Learned estimates of DFT results for materials that may not exist:

[ML-r2SCAN with hybrid band edges] amorphous Sc0.6Nb0.4O1.9 on Ge (remark: a learned potential made the glass; this method failed a lab check): conduction band offset of Sc0.6Nb0.4O1.9 with respect to Ge = 1.74 eV
[ML-r2SCAN+rVV10] Al(111) on top of FeB-structured TiSi(210) (remark: this method failed a lab check): work of separation = 2.18 J/m²
[ML-HSE06 hybrid DFT] amorphous Si0.92Mg0.08O1.65N0.18 (remark: a learned potential made the glass): predicted band gap E_g including band-tail states = 5.14 eV
[ML-r2SCAN with HSE06's shift] amorphous Ga2O3-SiO2-WO3 (molar ratio 29:36.1:34.8) (remark: a learned potential made the glass; this method failed a lab check): predicted E_g (Tauc) = 4.48 eV